Throughout this document, values are a machine-learned model's estimates of what the named functional would produce, not calculations or measurements. Some random noise has been added.

The ML-HSE06 result for the binding energy (neutral pair relative to its separate neutral parts, positive if bound) of one Zr atom adsorbed on the sheet paired with a single Fe adatom at nearest-neighbour distance in monolayer MoTe2 is 1.38 eV.
Based on ML-HSE06, the binding energy (energy released when two neutral defects form a neutral pair) for the V_O defect and one Cr atom in place of a host Zn atom in adjacent positions in the wurtzite ZnO lattice is estimated at about 0.1 eV.
ML-HSE06 predicts the defect-defect binding energy for a single Cl atom replacing O and an interstitial Mo atom side by side in TiO2 (I41/amd) (remark: all defects neutral) to be -0.3 eV.
Next is interstitial S with Ni at an interstitial site as its nearest neighbour in rutile GeO2, where ML-HSE06 puts the pair dissociation energy (energy needed to split the neutral pair into isolated neutral defects) at 2.9 eV.
ML-HSE06 puts the defect-defect binding energy for Si on the Zn sublattice as a nearest neighbour of Au at an interstitial site in wurtzite ZnO (remark: all defects neutral) at 0.7 eV.
Question: For a single W interstitial and an interstitial F atom in adjacent positions in the fluorite CaF2 lattice, what is the pair binding energy (neutral charge states, negative if unbound) in ML-HSE06? Answer: 6.6 eV.
Evaluating the binding energy for an extra Au atom between lattice sites immediately neighbouring vanadium occupying one Cu site in cuprite Cu2O (remark: all defects neutral) with ML-HSE06 gives 2.85 eV.
Based on ML-HSE06, the binding energy (separated minus paired, all defects neutral) for a defect pair in Cu2O with substitutional W on the Cu site next to the V_Cu defect is estimated at 2.57 eV.
Within the ML-HSE06 approximation, the binding energy (energy released when two neutral defects form a neutral pair) for Nb at a site normally held by W with the Si_Se substitutional defect as its nearest neighbour in monolayer WSe2 takes the value 0.56 eV.
Going by ML-HSE06, the binding energy (drop in energy from two distant neutral defects to one neutral pair) for a single In vacancy and the Nb interstitial side by side in InGaAs2 should be 3.34 eV.
Evaluating the binding energy (energy released when two neutral defects form a neutral pair) for F at a site normally held by O and the P-on-O substitution side by side in bixbyite Y2O3 with ML-HSE06 gives about 3.89 eV.
The ML-HSE06 result for the binding energy (cost of moving the two defects far apart, all species neutral) of the nearest-neighbour pair of Zn at an interstitial site and substitutional Sn on the Zn site in wurtzite ZnO is 0.1 eV.
At the ML-HSE06 level, the binding energy (separated minus paired, all defects neutral) for the nearest-neighbour configuration of O substituting for S and an extra O atom on the monolayer in monolayer MoS2 is 0.42 eV.
The table lists the ML-HSE06 pair binding energy (energy of the isolated neutral defects minus that of the neutral pair) for monolayer MoS2 with the vanadium-on-Mo substitution sitting right next to an adsorbed W atom as 1.5 eV.
Turning to interstitial Fe adjacent to the Ba_Si substitutional defect in Si3N4 (remark: all defects neutral), the ML-HSE06 pairwise binding energy amounts to about 7.06 eV.
For reference, the ML-HSE06 neutral-pair binding energy for the Li_i defect paired with substitutional S on the O site at nearest-neighbour distance in SiO2 (P3221) is -0.01 eV.
For a pair of adjacent defects in monolayer MoS2 comprising an extra Pt atom on the monolayer and one H atom adsorbed on the sheet, the pair binding strength (energy by which the neutral pair lies below its separate neutral constituents) at the ML-HSE06 level of theory is 3.0 eV.
ML-HSE06 binding energy for Ag at an interstitial site directly beside a vacancy left by a missing O atom in wurtzite ZnO (remark: all defects neutral): 2.15 eV.
